Predictions of a model fitted to DFT for real and hypothetical materials.

Calculations on NaTaO3/BiInO3 on Sr0.5Pb0.5Hf0.25Sn0.75O3(001) with an ML model of a dielectric-dependent hybrid with spin–orbit coupling (remark: this method failed a lab check) yield a CBO (BiInO3 − NaTaO3) of 0.26 eV.
With an ML model of a dielectric-dependent hybrid with spin–orbit coupling, we obtain for K0.5Ag0.5Ta0.5Nb0.5O3/CaZrO3 on Ba0.5Pb0.5TiO3(001) (remark: this method failed a lab check) a CBO (CaZrO3 − K0.5Ag0.5Ta0.5Nb0.5O3) of 2.49 eV.
Calculations on the K0.5Na0.5NbO3–PbSnO3 heterointerface, pseudomorphic on K0.5Na0.5NbO3(001) with an ML model of a dielectric-dependent hybrid with spin–orbit coupling (remark: this method failed a lab check) yield a CBO (PbSnO3 − K0.5Na0.5NbO3) of 0.62 eV.
Calculations on the LaInO3–LaSc0.75Y0.25O3 heterointerface, pseudomorphic on LaYO3(001) with an ML model of a dielectric-dependent hybrid with spin–orbit coupling (remark: this method failed a lab check) yield a CBO (LaSc0.75Y0.25O3 − LaInO3) of 1.46 eV.
Calculations on the La0.5Y0.5Al0.25Sc0.75O3–SrHfO3 heterointerface, pseudomorphic on YScO3(001) with an ML model of a dielectric-dependent hybrid with spin–orbit coupling (remark: this method failed a lab check) yield a CBO (SrHfO3 − La0.5Y0.5Al0.25Sc0.75O3) of -0.62 eV.
With an ML model of a dielectric-dependent hybrid with spin–orbit coupling, we obtain for Na0.5Ag0.5NbO3/PbZrO3 on PbHf0.25Sn0.75O3(001) (remark: this method failed a lab check) a CBO (PbZrO3 − Na0.5Ag0.5NbO3) of 1.18 eV.
With an ML model of a dielectric-dependent hybrid with spin–orbit coupling, we obtain for the β-AlGaO3–β-AlIn0.25Ga0.75O3 heterointerface, pseudomorphic on β-Ga2O3(010) (remark: this method failed a lab check) a CBO (β-AlIn0.25Ga0.75O3 − β-AlGaO3) of -0.47 eV.
Calculations on PbZr0.75Ti0.25O3/SrZrO3 on SrSnO3(001) with an ML model of a dielectric-dependent hybrid with spin–orbit coupling (remark: this method failed a lab check) yield a CBO (SrZrO3 − PbZr0.75Ti0.25O3) of 1.38 eV.
Calculations on the β-Al0.75Ga1.25O3–β-In0.25Ga1.75O3 heterointerface, pseudomorphic on β-Al0.75Ga1.25O3(001) with an ML model of a dielectric-dependent hybrid with spin–orbit coupling (remark: this method failed a lab check) yield a CBO (β-In0.25Ga1.75O3 − β-Al0.75Ga1.25O3) of -0.89 eV.
Calculations on the Ca0.5Pb0.5HfO3–KNbO3 heterointerface, pseudomorphic on Ba0.5Pb0.5HfO3(001) with an ML model of a dielectric-dependent hybrid with spin–orbit coupling (remark: this method failed a lab check) yield a CBO (KNbO3 − Ca0.5Pb0.5HfO3) of -2.37 eV.
Calculations on the SrTiO3–CaHfO3 heterointerface, pseudomorphic on LaAl0.25Sc0.75O3(001) with an ML model of a dielectric-dependent hybrid with spin–orbit coupling (remark: this method failed a lab check) yield a CBO (CaHfO3 − SrTiO3) of 2.58 eV.
Calculations on the β-Al0.5In0.5GaO3–β-AlIn0.25Ga0.75O3 heterointerface, pseudomorphic on β-Al1.5In0.25Ga0.25O3(001) with an ML model of a dielectric-dependent hybrid with spin–orbit coupling (remark: this method failed a lab check) yield a CBO (β-AlIn0.25Ga0.75O3 − β-Al0.5In0.5GaO3) of 0.64 eV.
Calculations on the KTaO3–K0.5Ag0.5NbO3 heterointerface, pseudomorphic on YInO3(001) with an ML model of a dielectric-dependent hybrid with spin–orbit coupling (remark: this method failed a lab check) yield a CBO (K0.5Ag0.5NbO3 − KTaO3) of -0.60 eV.
With an ML model of a dielectric-dependent hybrid with spin–orbit coupling, we obtain for the LaScO3–Ca0.5Pb0.5SnO3 heterointerface, pseudomorphic on BiSc0.25In0.75O3(001) (remark: this method failed a lab check) a CBO (Ca0.5Pb0.5SnO3 − LaScO3) of -2.33 eV.
Calculations on the β-AlGaO3–β-Al1.5In0.25Ga0.25O3 heterointerface, pseudomorphic on β-Al1.25Ga0.75O3(010) with an ML model of a dielectric-dependent hybrid with spin–orbit coupling (remark: this method failed a lab check) yield a CBO (β-Al1.5In0.25Ga0.25O3 − β-AlGaO3) of -0.21 eV.
With an ML model of a dielectric-dependent hybrid with spin–orbit coupling, we obtain for β-Al0.5Ga1.5O3/β-Al1.25Ga0.75O3 on β-Al0.5In0.25Ga1.25O3(010) (remark: this method failed a lab check) a CBO (β-Al1.25Ga0.75O3 − β-Al0.5Ga1.5O3) of 0.80 eV.